Estimates, from a fitted model

# ML-estimated melting point T_m [kelvins]; ML-estimated heat conductivity [W/m·K]
Co2Sb: 1300, 13.0
Sc4Nb4NiGe2O21: 1800, 2.38
Ru0.9Co0.1S1.95: 1700, 12.2
FeSc2O4: 2200, 5.7
Al9Ga13As22: 1500, 13.2
CeC (cerium monocarbide): 2100, 10.6
K2Cd3Se2S2: 1200, 1.45
trigonal Sn2H3I (P-3m1, no. 164): 350, 2.56